(001)-oriented triclinic BeSe2O5 surface (space group P-1); ML-r²SCAN+rVV10; surface formation energy: 0.2 J m-2
(100)-oriented monoclinic CaMnSiS4 surface (space group P2_1); ML-DFT-r2SCAN; surface formation energy: 0.4 J m-2